Approximate values from a learned model for materials that may not exist (not calculations):

AgRhF4 (space group I4/mcm)
functional: ML-HSE06
predicted band gap: 2.83 eV

Ca2PdNi4Ge3 (space group P-4m2)
functional: ML-HSE06
predicted band gap: 0.00 eV

triclinic Hf₂Te₃SeI₄ (space group P1, No. 1)
functional: ML-G0W0 with spin-orbit coupling
predicted band gap: 1.36 eV

LuTa7O19 (space group P-6c2)
functional: ML-DD-r2SCANH with spin-orbit coupling
predicted band gap: 5.38 eV

monoclinic Na₂Mo₃Te₃O₁₆ (space group C2, No. 5)
functional: ML-HSE06
predicted band gap: 3.76 eV

BaAg2SnTeS3 (space group P1)
functional: ML-HSE06
predicted band gap: 1.10 eV

monoclinic Ca₄Sn₂PoGe₂Te₁₀Pb₃ (space group C2/m, No. 12)
functional: ML-HSE06
predicted band gap: 0.78 eV

monoclinic La₂IrY₂ (space group C2/m, No. 12)
functional: ML-HSE06
predicted band gap: 0.00 eV

monoclinic Cs₂K₄Na₂Cr₃Cl₁₈ (space group C2/m, No. 12)
functional: ML-HSE06
predicted band gap: 0.40 eV

tetragonal Nb₂Co₂AlBi (space group I-42d, No. 122)
functional: ML-HSE06
predicted band gap: 1.16 eV

Re2NiTc6 (space group C222)
functional: ML-HSE06
predicted band gap: 0.00 eV

triclinic Fr₄LiGd₂AgI₁₂ (space group P-1, No. 2)
functional: ML-HSE06
predicted band gap: 3.48 eV

LiAlSi2P4 (space group I-42m)
functional: ML-HSE06+D3
predicted band gap: 1.48 eV

Ag9CoSi6O18 (space group R-3)
functional: ML-HSE06
predicted band gap: 2.52 eV

monoclinic CaMo₂O₆ (space group P2₁/c, No. 14)
functional: ML-HSE06
predicted band gap: 0.79 eV

trigonal Ta₃W₁₈Tc₄S₄₇ (space group P3, No. 143)
functional: ML-HSE06
predicted band gap: 0.88 eV